Surrogate-model predictions for known or invented materials (not calculations).

ML-r²SCAN and r²SCAN+rVV10 predicts that AcCsSe₂ (R-3m) has a low-frequency dielectric constant of 11.0. ML-DFT (r2SCAN) predicts that Hf3Ge7O20 (Cmmm) has a low-frequency dielectric constant of 17.3. ML-DFT (r2SCAN) gives WLaSr₃N₅ (P2₁/c) a low-frequency dielectric constant of 17.4. ML-r²SCAN+rVV10 predicts that PtAg₂V₂Sc₆Cl₂₂ (P2₁/m) has a low-frequency dielectric constant of 7.3. ML-r²SCAN and r²SCAN+rVV10 predicts that InCaCsS₃ (Cmcm) has a low-frequency dielectric constant of 9.5. ML-r²SCAN+U and HSE06 gives Al2V6CdP2O18 (Fdd2) a low-frequency dielectric constant of 11.5. ML-hybrid DFT (HSE06) gives AlBiO₃ (I4/mmm) a low-frequency dielectric constant of 62.7. ML-r²SCAN+rVV10 and HSE06 gives MnRbF₃ (Pm) a low-frequency dielectric constant of 8.0. ML-r²SCAN+U and HSE06 gives RuCr₉MnTiO₃₀ (P-31c) a low-frequency dielectric constant of 9.9. ML-r²SCAN+rVV10 gives In5GaCl8 (P-62m) a low-frequency dielectric constant of 32.7. ML-r²SCANh predicts that MgBe₂P₂O₈ (P-31c) has a low-frequency dielectric constant of 6.25. ML-r²SCAN+U and HSE06 predicts that Gd4Sc2Ti3Mn3O18 (Ibam) has a low-frequency dielectric constant of 26.2. ML-DFT (r2SCAN) gives Pb₄HgFe₂Mn₂RaO₁₄ (P2₁/c) a low-frequency dielectric constant of 38.0. ML-r²SCAN and r²SCAN+rVV10 gives C₁₀H₁₄N₈NiO₂ (C2/m) a low-frequency dielectric constant of 3.68. ML-DFT (r2SCAN) predicts that K2Zn(H2P2O7)2·2H2O (P-1) has a low-frequency dielectric constant of 5.65. ML-PBE0 gives Hf₃Ni₃LuF₂₁ (I23) a low-frequency dielectric constant of 6.25. ML-PBEsol+U predicts that GaRuO3 (R-3c) has a low-frequency dielectric constant of 17.8. ML-r²SCAN and r²SCAN+rVV10 predicts that TiZr₆Te₂S₁₈ (C2/m) has a low-frequency dielectric constant of 33.2. ML-r²SCAN and PBEsol+U gives FeY₅Se₄S₄ (C2/m) a low-frequency dielectric constant of 19.7. ML-DFT (r2SCAN) predicts that NbTiInO₆ (P4₂nm) has a low-frequency dielectric constant of 63.8. ML-hybrid DFT (HSE06) gives double perovskite ScSr₂SbO₆ (P2₁/c) a low-frequency dielectric constant of 19.1. ML-r²SCAN+rVV10 predicts that ordered GaSb₀.₂₅As₀.₇₅ (P-43m) has a low-frequency dielectric constant of 14.7. ML-r²SCAN+U+rVV10 and HSE06 gives WK₂Br₆ (I4/m) a low-frequency dielectric constant of 7.2. ML-PBEsol+U gives CuMnTiV₃O₁₂ (P-1) a low-frequency dielectric constant of 17.3.